Q: What does ML-DFT-r2SCAN give for (In,Ga)O_x-inserted amorphous SiO2/HfO2 (inserted cations: 75% In, 25% Ga) (remark: a learned potential made the glass; this method failed a lab check; the HfO2 is largely crystalline)?
A: The ΔVt is -0.11 V.

Task: estimate the ML-DFT-r2SCAN result for (Lu,Ac)O_x-inserted amorphous SiO2/HfO2 (inserted cations: 75% Lu, 25% Ac) (remark: a learned potential made the glass; this method failed a lab check; the HfO2 is largely crystalline).
Answer: ΔVt -0.33 V

Task: estimate the ML-DFT-r2SCAN result for SiO2/HfO2 (amorphous, dipole layer: Ge oxide) (remark: a learned potential made the glass; this method failed a lab check; the HfO2 is largely crystalline).
Answer: ΔVt -0.06 V

Q: What does ML-DFT-r2SCAN give for (Dy,Sn)O_x-inserted amorphous SiO2/HfO2 (inserted cations: 50% Dy, 50% Sn) (remark: a learned potential made the glass; this method failed a lab check; the HfO2 is largely crystalline)?
A: The ΔVt is -0.20 V.

Q: What does ML-DFT-r2SCAN give for (Zr,Ca)O_x-inserted amorphous SiO2/HfO2 (inserted cations: 75% Zr, 25% Ca) (remark: a learned potential made the glass; this method failed a lab check; the HfO2 is largely crystalline)?
A: The ΔVt is -0.30 V.

Task: estimate the ML-DFT-r2SCAN result for (Ca,B)O_x-inserted amorphous SiO2/HfO2 (inserted cations: 75% Ca, 25% B) (remark: a learned potential made the glass; this method failed a lab check; the HfO2 is largely crystalline).
Answer: ΔVt -0.72 V

Q: What does ML-DFT-r2SCAN give for (Zr,Ti)O_x-inserted amorphous SiO2/HfO2 (inserted cations: 75% Zr, 25% Ti) (remark: a learned potential made the glass; this method failed a lab check; the HfO2 is largely crystalline)?
A: The ΔVt is -0.06 V.

Task: estimate the ML-DFT-r2SCAN result for (Ca,Eu)O_x-inserted amorphous SiO2/HfO2 (inserted cations: 75% Ca, 25% Eu) (remark: a learned potential made the glass; this method failed a lab check; the HfO2 is largely crystalline).
Answer: ΔVt -0.77 V

Q: What does ML-DFT-r2SCAN give for amorphous SiO2/HfO2 with an oxide layer of 50% Ba and 50% Eu (remark: a learned potential made the glass; this method failed a lab check; the HfO2 is largely crystalline)?
A: The ΔVt is -0.97 V.

Task: estimate the ML-DFT-r2SCAN result for (Sc,Pb)O_x-inserted amorphous SiO2/HfO2 (inserted cations: 75% Sc, 25% Pb) (remark: a learned potential made the glass; this method failed a lab check; the HfO2 is largely crystalline).
Answer: ΔVt -0.34 V

Q: What does ML-DFT-r2SCAN give for amorphous SiO2/HfO2 with an oxide layer of 75% B and 25% V (remark: a learned potential made the glass; this method failed a lab check; the HfO2 is largely crystalline)?
A: The ΔVt is -0.16 V.

Q: What does ML-DFT-r2SCAN give for a-SiO2/(Al,Zr)O_x/a-HfO2 (interlayer with Al:Zr = 50:50 and 10.9×10¹⁴ cations cm⁻²) (remark: a learned potential made the glass; this method failed a lab check; the HfO2 is largely crystalline)?
A: The ΔVt is 0.04 V.

Q: What does ML-DFT-r2SCAN give for (Ho,Ga)O_x-inserted amorphous SiO2/HfO2 (inserted cations: 75% Ho, 25% Ga) (remark: a learned potential made the glass; this method failed a lab check; the HfO2 is largely crystalline)?
A: The ΔVt is -0.27 V.

Q: What does ML-DFT-r2SCAN give for (Ac,Zr)O_x-inserted amorphous SiO2/HfO2 (inserted cations: 50% Ac, 50% Zr) (remark: a learned potential made the glass; this method failed a lab check; the HfO2 is largely crystalline)?
A: The ΔVt is -0.41 V.

Task: estimate the ML-DFT-r2SCAN result for amorphous SiO2/HfO2 with an oxide layer of 75% Ge and 25% Ag (remark: a learned potential made the glass; this method failed a lab check; the HfO2 is largely crystalline).
Answer: ΔVt -0.49 V

Q: What does ML-DFT-r2SCAN give for (Bi,Sn)O_x-inserted amorphous SiO2/HfO2 (inserted cations: 75% Bi, 25% Sn) (remark: a learned potential made the glass; this method failed a lab check; the HfO2 is largely crystalline)?
A: The ΔVt is -0.54 V.